Machine-learning estimates, not calculations

Q: What does surrogate r2SCAN+rVV10 give for Cmcm HfSi2(001) on Pm-3m NiAl(110)?
A: The work of separation is 2.85 J/m².

Task: estimate the surrogate r2SCAN+rVV10 result for a hexagonal ScTe(10-10)/cubic CoAl(111) junction.
Answer: work of separation 2.16 J/m²

Q: What does surrogate r2SCAN+rVV10 give for a trigonal Ti2O(0001)/cubic Na(100) junction?
A: The work of separation is 1.27 J/m².

Task: estimate the surrogate r2SCAN+rVV10 result for a rhombohedral MoS2(0001)/tetragonal Cu2CdSnTe4(103) junction.
Answer: work of separation 0.19 J/m²

Q: What does surrogate r2SCAN+rVV10 give for a tetragonal HgI2(001)/monoclinic HgCdO2(010) junction?
A: The work of separation is 0.34 J/m².

Q: What does surrogate r2SCAN+rVV10 give for a cubic Mo(110)/cubic NdMg2(111) junction?
A: The work of separation is 2.98 J/m².

Q: What does surrogate r2SCAN+rVV10 give for an orthorhombic VB(001)/cubic InP(110) junction (remark: this method failed a lab check: work of separation)?
A: The work of separation is 2.41 J/m².

Q: What does surrogate r2SCAN+rVV10 give for Hf(0001) on a TiC(110) (rock salt structure) substrate (remark: this method has passed no lab check, and failed one on pairs that react)?
A: The work of separation is 4.94 J/m².

Task: estimate the surrogate r2SCAN+rVV10 result for a TaN(10-10) (P-6m2)/hexagonal Ho(10-10) junction.
Answer: work of separation 3.27 J/m²

Q: What does surrogate r2SCAN+rVV10 give for a cubic Co2MnGa(110)/monoclinic Ti8Se3(001) junction?
A: The work of separation is 3.32 J/m².

Q: What does surrogate r2SCAN+rVV10 give for P63/mmc Ho(0001) on Pm-3m ScAl3(100)?
A: The work of separation is 2.72 J/m².

Q: What does surrogate r2SCAN+rVV10 give for I4/mmm TiAl3(001) on Pnma CoB(210)?
A: The work of separation is 4.46 J/m².

Task: estimate the surrogate r2SCAN+rVV10 result for Fm-3m ZrB12(110) on Pm-3n Cr3Si(110).
Answer: work of separation 6.01 J/m²

Task: estimate the surrogate r2SCAN+rVV10 result for an orthorhombic Pt3Ge2(100)/tetragonal Cu2ZnGeSe4(101) junction (remark: this method failed a lab check: work of separation).
Answer: work of separation 1.76 J/m²

Q: What does surrogate r2SCAN+rVV10 give for a cubic Cu3Au(100)/tetragonal Sn(100) junction?
A: The work of separation is 2.22 J/m².

Q: What does surrogate r2SCAN+rVV10 give for a TiO2(110) (P42/mnm)/cubic Ar(111) junction?
A: The work of separation is 0.17 J/m².

Task: estimate the surrogate r2SCAN+rVV10 result for a rhombohedral CuGaO2(01-12)/rhombohedral LaCuO2(01-12) junction.
Answer: work of separation 1.29 J/m²

Task: estimate the surrogate r2SCAN+rVV10 result for a trigonal Co2AlSi2(0001)/cubic Na2Te(111) junction (remark: this method failed a lab check: work of separation).
Answer: work of separation 0.49 J/m²

Task: estimate the surrogate r2SCAN+rVV10 result for an orthorhombic Cu3Sn(100)/cubic HoRh(111) junction.
Answer: work of separation 2.84 J/m²

Task: estimate the surrogate r2SCAN+rVV10 result for a rhombohedral CuAlO2(11-20)/orthorhombic Sr2Ta2O7(010) junction.
Answer: work of separation 0.97 J/m²

Q: What does surrogate r2SCAN+rVV10 give for a tetragonal ZrO2(101)/hexagonal AlN(0001)A junction?
A: The work of separation is 2.86 J/m².

Q: What does surrogate r2SCAN+rVV10 give for an orthorhombic Pd2B(110)/cubic BaMoO3(100) junction?
A: The work of separation is 1.59 J/m².

Task: estimate the surrogate r2SCAN+rVV10 result for a rhombohedral CaCN2(01-12)/tetragonal CuPN2(110) junction.
Answer: work of separation 0.98 J/m²

Q: What does surrogate r2SCAN+rVV10 give for Pnma Ir2Si(001) on Fm-3m Co2FeSi(111)?
A: The work of separation is 4.29 J/m².

Q: What does surrogate r2SCAN+rVV10 give for a tetragonal NdSF(001)/rhombohedral MoS2(0001) junction?
A: The work of separation is 0.31 J/m².

Task: estimate the surrogate r2SCAN+rVV10 result for C2/m Ni3Sn4(100) on Pnma PtSi(101).
Answer: work of separation 2.95 J/m²

Task: estimate the surrogate r2SCAN+rVV10 result for P6/mmm TaB2(10-12) on Pm-3m KMgF3(100) (remark: this method failed a lab check: work of separation).
Answer: work of separation 1.06 J/m²

Q: What does surrogate r2SCAN+rVV10 give for Zn(0001) on a LaGaO3(010) (orthorhombic perovskite structure) substrate (remark: this method failed a lab check: a work of adhesion's change between two substrates)?
A: The work of separation is 1.49 J/m².

Task: estimate the surrogate r2SCAN+rVV10 result for a tetragonal Mo5Ge3(110)/cubic NbO(110) junction.
Answer: work of separation 2.34 J/m²

Task: estimate the surrogate r2SCAN+rVV10 result for a tetragonal Pt2Si(101)/cubic CaO(100) junction (remark: this method failed a lab check: work of separation).
Answer: work of separation 1.1 J/m²

Q: What does surrogate r2SCAN+rVV10 give for a cubic SrHg(111)/cubic Na2Se(111) junction (remark: this method failed a lab check: work of separation)?
A: The work of separation is 0.45 J/m².

Q: What does surrogate r2SCAN+rVV10 give for a hexagonal Re(0001)/orthorhombic BiF3(101) junction (remark: this method failed a lab check: work of separation)?
A: The work of separation is 1.02 J/m².